Compound & Symmetry & Case & Method & Ionisation energy [eV] \\
\hline
Cd3Se2Te & No. 43 & (100) face, from the bulk band edges & ML-r²SCAN+rVV10 & 5.79 \\
GeSeSr3 & No. 74 & (011) face, from the bulk band edges & ML-DFT-r2SCAN & 2.98 \\
NbO6Sr2Y & No. 225 & (110) face, from the bulk band edges & ML-DFT-HSE06 & 6.62 \\
CdMgOTe & No. 156 & (11-20) face, from the bulk band edges & ML-DFT-r2SCAN & 4.93 \\
ordered Cs0.5Li0.5Br & No. 63 & (130) face, from the bulk band edges & ML-DFT-HSE06 & 6.65 \\
BaSeSnTe & No. 129 & (001) face, from the bulk band edges & ML-DFT-r2SCAN & 4.39 \\
Li2O6SbTa & No. 146 & (21-34) face, from the bulk band edges & ML-DFT-r2SCAN & 7.86 \\
Ba2InLaTe5 & No. 36 & (010) face, from the bulk band edges & ML-r²SCAN+rVV10 & 5.62 \\
F7Gd2Na & No. 166 & (10-14) face, from the bulk band edges & ML-DFT-HSE06 & 10.16 \\
BaC2 & C2/c & (111) surface, from the bulk band edges & ML-DFT-HSE06 & 5.49 \\
BLiO6Si2 & No. 122 & (110) face, from the bulk band edges & ML-DFT-r2SCAN & 8.86 \\
Mn3Nb2O8 & P-1 & (001) surface, from the bulk band edges & ML-DFT-HSE06 & 6.37 \\